Predictions of a model fitted to DFT for known or invented materials (not first-principles results):

With ML-r2SCAN, we obtain for the Li–Zr exchange defect in Br₁₈HLi₆Zr₆ in P1, No. 1 (charge: 0) an E_f (close antisite pair) of 2.1 eV.

Calculations on Ir₃Ni₂O₁₅V₄ in Amm2, No. 38 with ML-r2SCAN+U yield an E_form of -1.7 eV/atom.

Calculations on TiN (001) in contact with B-type pentoxide-type Nb₂O₅ (111) with ML-r2SCAN+rVV10 with HSE06 band edges yield an electron barrier height of 0.4 eV.

With ML-r2SCAN, we obtain for the B–Al exchange defect in AlB₂Rh₅Sc₂ in P4/mbm, No. 127 (charge: 0) an E_f (close antisite pair) of 2.5 eV.

With ML-r2SCAN+rVV10, we obtain for a neutral Te vacancy defect (Vac_Te) in Ba₂GeTe₄ in P2₁/m, No. 11 (Te-rich regime) an E_f of 1.1 eV.

With ML-HSE06+SOC, we obtain for the In₀.₀₆₂₅Al₀.₁₈₇₅Ga₀.₇₅Sb/In₀.₁₈₇₅Al₀.₁₂₅Ga₀.₆₈₇₅Sb heterojunction (substrate: InP(001)) (remark: this method failed a lab check) a CBM of the second layer relative to the first layer of -0.1 eV.

With ML-r2SCAN, we obtain for Ca₄In₅Mg in P4/mmm, No. 123 an ωp of 5.7 eV.

Calculations on CoGaIr in P6₃/mmc, No. 194 with ML-r2SCAN yield an ωp of 4.2 eV.

Calculations on Co₂GeNiO₄ in Cm, No. 8 (300 K) with ML-r2SCAN+U yield a lattice thermal conductivity κ_pure of isotopically pure material of 8 W m⁻¹ K⁻¹.

Calculations on Ru (0001) in contact with rock salt-type KBr (110) with ML-r2SCAN+rVV10 with HSE06 band edges yield an electron barrier height of 2.1 eV.

With an ML model of the study of a defect (r2SCAN, against HSE06's band edges, with one trapped carrier's self-interaction removed), we obtain for Cl at an interstitial site (Clᵢ) in O₄SiZr in I4₁/amd, No. 141 (remark: further charges may be stable) a defect formation energy for a midgap Fermi level, minimized over the allowed atomic chemical potentials of 6.6 eV.

Calculations on AuRbS₂Zn in Cmme, No. 67 with ML-r2SCAN yield a r2SCAN-BTE orientationally averaged lattice thermal conductivity at room temperature in the isotopically pure limit of 0.9 W m⁻¹ K⁻¹.

Calculations on the (010) Ba₃Sb₄TiZn surface in Pnna, No. 52 (from the bulk band edges) with ML-HSE06 yield a valence band maximum below the vacuum level of 3.2 eV.

With ML-r2SCAN+D3, we obtain for amorphous As52Si11Se25Te12 (remark: a learned potential made the glass) an estimated bandgap energy with band tails omitted of 1.4 eV.

With ML-r2SCAN+rVV10, we obtain for SrTl (110) grown on CrSb (101̄0) (remark: this method failed a lab check) a work of interfacial separation of 1.6 J m-2.

With an ML model of a dielectric-dependent hybrid+SOC, we obtain for the LaSc₀.₂₅Ga₀.₇₅O₃/Na₀.₅K₀.₅NbO₃ heterojunction (substrate: BaSn₀.₅Ge₀.₅O₃(001)) (remark: this method failed a lab check) a VBM of the first layer relative to the second layer of -0.1 eV.

Calculations on SiN:H glass (73 at.% Si, 10 at.% N and 17 at.% H, ρ = 2.471 g/cm³) with ML-r2SCAN+rVV10 (remark: a learned potential made the glass) yield a formation energy relative to the pure elements of 0.1 eV/atom.

Calculations on monolayer MoSSe (S side down) on CoSi2(111) with ML-r2SCAN+rVV10 yield an ideal work of separation (unrelaxed) of 0.4 J m-2.

With ML-PBEsol, we obtain for Ba₂GeO₃Zr₆ in I4/mmm, No. 139 a resistivity ρ at 300 K of 61 uOhm cm.

With ML-r2SCAN, we obtain for Ag₄GaMg in P4/mmm, No. 123 a shear modulus of 22 GPa.

Calculations on the BaB₂Se₆ (001)/monoclinic HfO₂ (111) heterojunction with ML-r2SCAN+rVV10 with HSE06 band edges yield a VBM of the film relative to the substrate of 1.9 eV.

Calculations on amorphous In50Zn29Ni21 oxide with ML-r2SCAN+rVV10 (remark: a learned potential made the glass) yield a formation energy relative to the pure elements of -1.7 eV/atom.

Calculations on the SiGe (110)/NiSb interface with ML-r2SCAN with HSE06 band edges (remark: this method failed a lab check) yield an electron barrier height of 0.7 eV.

Calculations on GeS monolayer on a PdTe₂ electrode with ML-r2SCAN+rVV10 yield an ideal work of separation (unrelaxed) of 0.3 J m-2.